Formula  Space group  Method  Highest Γ-point LO phonon wavenumber [cm-1]
triclinic Ca2S2O8  P-1  ML-r2SCAN  1262
Ba2Gd2S4O13  C2/c  ML-r2SCAN  1059